{"compound": "Zn2P2Se6", "space_group": "R-3", "system": "at 300 K", "method": "ML-r²SCAN+rVV10", "median group velocity of heat-carrying phonons [km s⁻¹]": 2.16}
{"compound": "Zr3Sc2GaRhO3", "space_group": "P4/mmm", "method": "ML-r²SCAN", "color coordinate L*": 76.3}
{"compound": "Ru2SO6", "space_group": "P-1", "method": "ML-r²SCAN+rVV10", "fraction of incident sunlight absorbed by an opaque specimen [%]": 66.6}
{"compound": "Sr3Sn3Ge3Se10O5", "space_group": "C2/c", "method": "ML-r²SCAN", "estimated hydrostatic deformation potential of the lowest direct gap (dE/d ln V) [eV]": -0.69}
{"compound": "Ca2MgIn3Sn4", "space_group": "P-4m2", "method": "ML-r²SCAN", "tensile modulus [GPa]": 19.2}
{"compound": "K4Pa3Si4Se17", "space_group": "C2/m", "method": "ML-r²SCAN", "cohesive energy (E_coh) [eV atom⁻¹]": 4.20}
{"compound": "Tl2ScF5", "space_group": "C2/c", "method": "ML-HSE", "estimated smallest valence-to-conduction band separation at the same k-point [eV]": 5.16}
{"compound": "LaNb4AlV4Pd", "space_group": "P-1", "method": "ML-r²SCAN", "real part of the relative permittivity at 633 nm": -3.9}